A machine-learned model estimated all of the following values to approximate the stated functional; they are not calculations or measurements. Some random noise has been added.

For the interface segregation energy for the As_Si substitutional defect at the interface between TaAl3 and Si(001) (remark: an idealized interface), the estimated r2SCAN value is about -0.5 eV.
Question: For ZnSe containing the Sb_Se substitutional defect and Mn substituting for Zn as nearest neighbours (remark: all defects neutral), what is the pair binding energy in estimated HSE06? Answer: 2.7 eV.
We consider an extra Zn atom between lattice sites at the interface of Pt3Si on Ge(111) (remark: an idealized interface), for which the estimated r2SCAN minimum segregation energy (interface minus semiconductor interior, at the most favourable site) is -2.40 eV.
The estimated HSE06 value of the defect-defect binding energy for S occupying one O site with a single Mn interstitial as its nearest neighbour in θ-Al2O3 (remark: all defects neutral) is 0.3 eV.
The interfacial dopant segregation energy obtained with estimated r2SCAN for the Yb3Ge5 (AlB2 type with ordered vacancies)/Si(111) heterointerface hosting the Mg_Si substitutional defect (remark: an idealized interface) is -1.20 eV.
Result for the nearest-neighbour configuration of substitutional P and substitutional Ru in Ge (Fd-3m), estimated HSE06 level, binding energy (separated minus paired, all defects neutral): 1.4 eV.
In the estimated r2SCAN description of an extra Sc atom between lattice sites sitting between the BaGe film and the Si(111) surface (remark: an idealized interface), the segregation energy per dopant atom is about -0.9 eV.
For the relaxed separation work for the In(101)/B-ended TaB2(0001) (aluminium diboride structure) interface with 1 ML of N (remark: not checked against measurements), the estimated r2SCAN value is 0.3 J/m².
System: a single Mo interstitial and the Ni_Ce substitutional defect on neighbouring sites in CeO2; functional: estimated HSE06; binding energy (energy released when two neutral defects form a neutral pair): 3.20 eV.
According to estimated HSE06, the association energy (energy released on pairing, with all species neutral) for the nearest-neighbour pair of F on the Si sublattice and a single Se atom replacing Si in SiGe, ordered as zinc blende (the real alloy is random) equals about 1.6 eV.
The estimated r2SCAN work of separation (relaxed, with the impurity staying on whichever surface gives the lower energy) for the Ta(110)/NaCl(001) (rock salt structure) boundary decorated with S at 0.40 monolayer coverage (remark: not checked against measurements) is 0.28 J/m2.
For the binding energy (energy released when two neutral defects form a neutral pair) of an interstitial Cu atom paired with the W_i defect at nearest-neighbour distance in AlAs, estimated HSE06 yields 0.26 eV.
We report the estimated HSE06 neutral-state binding energy for a defect pair in SiGe, ordered as zinc blende (the real alloy is random) with substitutional Sb on the Si site next to O occupying one Si site as 0.66 eV.
With estimated r2SCAN, the solute segregation energy (energy with the dopant at its preferred interface site less that with it in the semiconductor) for a substitutional Te atom where TiIr meets Si(001) (remark: an idealized interface) is about -1.6 eV.
For the relaxed adhesion energy (work per area to split the interface, minimized over which surface keeps the impurity) for Zr(0001) on Hf-ended aluminium diboride-type HfB2(0001) with 3.4 atoms of H per square nanometre trapped beneath the film (remark: not checked against measurements), the estimated r2SCAN value is 3.5 J/m².
Within the estimated HSE06 approximation, the complex binding energy (sum of the two neutral formation energies minus that of the neutral pair) for interstitial Mn and interstitial Ti side by side in Si takes the value about 0.9 eV.
Note on an interstitial C atom adjacent to one F atom in an interstitial position in BN (P63/mmc): binding energy (drop in energy from two distant neutral defects to one neutral pair) with estimated HSE06 is about 2.5 eV.
The predicted interstitial-to-cluster binding energy for the defect in germanium made by adding an interstitial Au atom to a dopant-vacancy complex of composition B3V (remark: all defects neutral), using estimated HSE06, is about 4.9 eV.
